hexagonal MoTe2(0001)/tetragonal Ba2ZrO4(001), lattice match 2 by ML-r2SCAN+rVV10 -> interfacial dipole energy 0.71 eV
cubic ZnSe(110)/monoclinic Te2O5(001) by ML-r2SCAN+rVV10 -> interfacial dipole energy 0.14 eV
trigonal MgI2(0001)/cubic Gd2O3(110) by ML-r2SCAN+rVV10 -> interfacial dipole energy -0.07 eV
cubic LaPd3(110)/orthorhombic LaBO3(100) by ML-r2SCAN+rVV10 -> interfacial dipole energy 0.59 eV
orthorhombic Cu2SnTe3(101)/rhombohedral KLaS2(0001) by ML-r2SCAN+rVV10 -> interfacial dipole energy 2.09 eV
I4/mcm AgAuF4(110) on Pa-3 FeS2(100) by ML-r2SCAN+rVV10 -> interfacial dipole energy 0.59 eV
tetragonal HgI2(001)/orthorhombic ScAlN2(110) [wurtzite (10-10)] by ML-r2SCAN+rVV10 -> interfacial dipole energy 0.62 eV
tetragonal Bi2OS2(001)/monoclinic Bi2Ti4O11(100) by ML-r2SCAN+rVV10 -> interfacial dipole energy 0.09 eV
tetragonal CuAlSe2(101)/orthorhombic Ag2BaSnS4(010) by ML-r2SCAN+rVV10 -> interfacial dipole energy 0.27 eV
rhombohedral RbLaO2(0001)/orthorhombic AlGaN2(010) [wurtzite (10-10)], lattice match 2 by ML-r2SCAN+rVV10 -> interfacial dipole energy -1.64 eV
cubic SrMg(111)/monoclinic La2Si2O7(001) by ML-r2SCAN+rVV10 -> interfacial dipole energy 0.43 eV
cubic GeTe(100)/tetragonal BaZrN2(001) by ML-r2SCAN+rVV10 -> interfacial dipole energy 2.18 eV
cubic PbTe(100)/orthorhombic PdS2(001) by ML-r2SCAN+rVV10 -> interfacial dipole energy -0.21 eV
cubic SiC2N4(111)/cubic SrTiO3(100) by ML-r2SCAN+rVV10 -> interfacial dipole energy 0.51 eV
orthorhombic SrRuO3(100)/cubic ZnAl2S4(100) by ML-r2SCAN+rVV10 -> interfacial dipole energy -1.33 eV
P-3m1 SiTe2(01-11) on P63/mmc BN(0001) by ML-r2SCAN+rVV10 -> interfacial dipole energy 0.19 eV